Machine-learning estimates, not calculations

4H-SiC (space group P63mc), O on C's site next to Sc on Si's site / surrogate DFT-HSE06 / binding energy E$_b$ for O$_{\mathrm{C}}^{+1}$ + Sc$_{\mathrm{Si}}^{-1}$ ⇌ (O$_{\mathrm{C}}$-Sc$_{\mathrm{Si}}$)$^{0}$ (isolated defects minus complex) 2 eV
monoclinic HfO$_2$, Co$_{\mathrm{i}}$-Mo$_{\mathrm{Hf}}$ / ML-predicted DFT-HSE06 / binding energy E$_b$ for Mo$_{\mathrm{Hf}}^{-2}$ + Co$_{\mathrm{i}}^{-1}$ ⇌ (Mo$_{\mathrm{Hf}}$-Co$_{\mathrm{i}}$)$^{-3}$ (isolated defects minus complex) 0.85 eV